Within ML-r2SCAN+rVV10, Cs$_3$Te$_2$H$_2$PdRh in I4/mmm is found to have a heat of formation of -0.6 eV atom⁻¹.
CaCdSn$_2$HgP$_6$ in P$\bar{1}$ was studied in ML-DFT (r2SCAN), where its effective mass of electrons equals 0.3 m_0.
Within ML-DFT (r2SCAN), AuW$_{23}$N$_{48}$ (1 0 1) in P1 is found to have a workfunction of 5.7 eV.
Within ML-DFT (r2SCAN), BiAl2N3 in Cc, #9 (remark: without LO-TO splitting) is found to have a top zone-centre optical mode of 784 cm⁻¹.
Within ML-r2SCAN+rVV10, the rhombohedral RbSmS$_2$(0001)/tetragonal SrCu$_2$O$_2$(100) interface (remark: this method failed a lab check) is found to have a work per unit area to separate the interface into two free surfaces of 0.4 J/m2.
Within ML-r2SCAN+rVV10, the (312) face of ZnHgBe2S4 (zinc mercury beryllium sulfide) in Cm is found to have a surface formation energy of 0.6 J/m2.
Within ML-DFT (r2SCAN), amorphous Mg40Sb37Ca23 oxide (remark: a learned potential made the glass) is found to have a form. energy of -2.5 eV atom⁻¹.
Within ML-r2SCAN+rVV10, single-layer SnSe$_2$/Tl(0001) is found to have an unrelaxed W$_{sep}$ of 0.7 J/m2.